# A fitted model's guesses for possibly hypothetical materials (not simulated directly)

We ran ML-r2SCAN with HSE06 band edges on interstitial hydrogen in BiNiSc (space group F-43m, no. 216) (at the chemical potential limit most favorable to the defect) (remark: further charges may be stable) and found that its formation energy with the Fermi level at midgap is 1.5 eV. We ran an ML model of the study of a defect (r2SCAN, against HSE06's band edges) on interstitial potassium in Lu2S3 (space group C2/m, no. 12) (remark: further charges may be stable) and found that its E_f(defect) at EF = (EV + EC)/2 for the most favorable chemical potentials is 0.6 eV. We ran ML-r2SCAN+rVV10 with HSE06 band edges on Cl on S's site in HgCd2Se2S (space group Cmc21) (in the growth that favours it most) (remark: further charges may be stable) and found that its formation energy with the Fermi level at midgap is 0.0 eV. When Li on Zn's site in ZnBi2F8 (space group P21/c) (in the growth that favours it most) is calculated with ML-r2SCAN with HSE06 band edges (remark: further charges may be stable), the formation energy with the Fermi level at midgap is -0.9 eV. When interstitial hydrogen in Ta3N5 (space group Cmcm, no. 63) (at the chemical potential limit most favorable to the defect) is calculated with ML-r2SCAN with HSE06 band edges (remark: further charges may be stable), the formation energy with the Fermi level at midgap is 0.2 eV. We ran ML-r2SCAN with HSE06 band edges on Cu on Np's site in AgCuNpS3 (space group Cmcm) (in the growth that favours it most) (remark: further charges may be stable) and found that its formation energy with the Fermi level at midgap is 1.5 eV. When strontium-site lanthanum in V2ZrSrO8 (space group I-4m2, no. 119) (at the chemical potential limit most favorable to the defect) is calculated with ML-r2SCAN with HSE06 band edges (remark: further charges may be stable), the formation energy with the Fermi level at midgap is -1.0 eV. When a tellurium-site vacancy in Zn4Te3Se (space group R3m, no. 160) (at the chemical potential limit most favorable to the defect) is calculated with ML-r2SCAN+rVV10 with HSE06 band edges (remark: further charges may be stable), the formation energy with the Fermi level at midgap is 2.1 eV. When an arsenic-site vacancy in IrSi3As2 (space group P1, no. 1) (at the chemical potential limit most favorable to the defect) is calculated with ML-r2SCAN with HSE06 band edges (remark: further charges may be stable), the formation energy with the Fermi level at midgap is 2.5 eV. When F on O's site in Ba3V2O8 (space group R-3m) (in the growth that favours it most) is calculated with ML-r2SCAN with HSE06 band edges (remark: further charges may be stable), the formation energy with the Fermi level at midgap is 0.0 eV. When boron-site beryllium in CaGaO4B (space group Ccc2, no. 37) (at the chemical potential limit most favorable to the defect) is calculated with ML-r2SCAN with HSE06 band edges (remark: further charges may be stable), the formation energy with the Fermi level at midgap is 1.5 eV. We ran ML-r2SCAN with HSE06 band edges on silicon-site phosphorus in Zn2SiO4 (space group Pnma, no. 62) (at the chemical potential limit most favorable to the defect) (remark: further charges may be stable) and found that its formation energy with the Fermi level at midgap is -1.0 eV. We ran ML-r2SCAN with HSE06 band edges on gallium-site promethium in GaP (space group F-43m, no. 216) (at the chemical potential limit most favorable to the defect) (remark: further charges may be stable) and found that its formation energy with the Fermi level at midgap is 2.8 eV. We ran ML-r2SCAN with HSE06 band edges on titanium-site gallium in TiO2 (space group Pbca, no. 61) (at the chemical potential limit most favorable to the defect) (remark: further charges may be stable) and found that its formation energy with the Fermi level at midgap is 0.6 eV. When Pm on In's site in CuInMo2O8 (space group C2/c) (in the growth that favours it most) is calculated with ML-r2SCAN with HSE06 band edges (remark: further charges may be stable), the formation energy with the Fermi level at midgap is 0.6 eV. We ran ML-r2SCAN+rVV10 with HSE06 band edges on interstitial hydrogen in Ge4Se9 (space group Pca2_1, no. 29) (at the chemical potential limit most favorable to the defect) (remark: further charges may be stable) and found that its formation energy with the Fermi level at midgap is 1.5 eV. We ran an ML model of the study of a defect (r2SCAN, against HSE06's band edges) on interstitial hydrogen in okayamalite (Ca2SiB2O7) (remark: further charges may be stable) and found that its E_f(defect) at EF = (EV + EC)/2 for the most favorable chemical potentials is 1.9 eV. When K on Ba's site in Ba3PtZrSe2S4 (space group P21/c) is calculated with an ML model of the study of a defect (r2SCAN, against HSE06's band edges, with one trapped carrier's self-interaction removed) (remark: further charges may be stable), the E_f(defect) at EF = (EV + EC)/2 for the most favorable chemical potentials is 0.0 eV. When arsenic-site selenium in Al5As3S3 (space group Pna2_1, no. 33) is calculated with an ML model of the study of a defect (r2SCAN+rVV10, against HSE06's band edges, with one trapped carrier's self-interaction removed) (remark: further charges may be stable), the E_f(defect) at EF = (EV + EC)/2 for the most favorable chemical potentials is 0.2 eV. When a lanthanum interstitial in zircon-type LaPO4 (at the chemical potential limit most favorable to the defect) is calculated with ML-r2SCAN with HSE06 band edges (remark: further charges may be stable), the formation energy with the Fermi level at midgap is 5.0 eV. We ran an ML model of the study of a defect (r2SCAN, against HSE06's band edges) on tin-site antimony in SnCd2SiP4 (space group I-4, no. 82) (remark: further charges may be stable) and found that its E_f(defect) at EF = (EV + EC)/2 for the most favorable chemical potentials is 1.0 eV. When interstitial Co in SrCa3Ge2 (space group Pmc21) (in the growth that favours it most) is calculated with ML-r2SCAN with HSE06 band edges (remark: further charges may be stable), the formation energy with the Fermi level at midgap is 1.5 eV. We ran an ML model of the study of a defect (r2SCAN, against HSE06's band edges) on interstitial hydrogen in AlInCu2Te4 (space group I-42m, no. 121) (remark: further charges may be stable) and found that its E_f(defect) at EF = (EV + EC)/2 for the most favorable chemical potentials is 1.8 eV. We ran ML-r2SCAN with HSE06 band edges on tin-site antimony in Sn2Cd4Sc2S3O8 (space group Cm, no. 8) (at the chemical potential limit most favorable to the defect) (remark: further charges may be stable) and found that its formation energy with the Fermi level at midgap is -0.2 eV. We ran ML-r2SCAN with HSE06 band edges on Sb vacancy in LiSbS2 (space group C2/c) (in the growth that favours it most) (remark: further charges may be stable) and found that its formation energy with the Fermi level at midgap is -0.3 eV. We ran ML-r2SCAN with HSE06 band edges on indium-site magnesium in In6PtGe2O9 (space group Fm-3m, no. 225) (at the chemical potential limit most favorable to the defect) (remark: further charges may be stable) and found that its formation energy with the Fermi level at midgap is 1.4 eV. We ran ML-r2SCAN+rVV10 with HSE06 band edges on arsenic-site gallium in Ca3AsCl3 (space group Pm-3m, no. 221) (at the chemical potential limit most favorable to the defect) (remark: further charges may be stable) and found that its formation energy with the Fermi level at midgap is 1.8 eV. When interstitial chlorine in Al2MgSiO6 (space group R3, no. 146) is calculated with an ML model of the study of a defect (r2SCAN+rVV10, against HSE06's band edges) (remark: further charges may be stable), the E_f(defect) at EF = (EV + EC)/2 for the most favorable chemical potentials is 8.7 eV. When interstitial Y in Ho3YO6 (space group Ia-3) (in the growth that favours it most) is calculated with ML-r2SCAN with HSE06 band edges (remark: further charges may be stable), the formation energy with the Fermi level at midgap is -0.4 eV. We ran ML-r2SCAN with HSE06 band edges on Pb on Bi's site in Ca2BiVO6 (space group Cmc21) (in the growth that favours it most) (remark: further charges may be stable) and found that its formation energy with the Fermi level at midgap is 0.0 eV. When interstitial Na in Hf2B2O7 (space group Pnma) is calculated with an ML model of the study of a defect (r2SCAN, against HSE06's band edges, with one trapped carrier's self-interaction removed) (remark: further charges may be stable), the E_f(defect) at EF = (EV + EC)/2 for the most favorable chemical potentials is 1.8 eV. When beryllium-site phosphorus in Be4Te3S (space group R3m, no. 160) (at the chemical potential limit most favorable to the defect) is calculated with ML-r2SCAN with HSE06 band edges (remark: further charges may be stable), the formation energy with the Fermi level at midgap is 2.4 eV.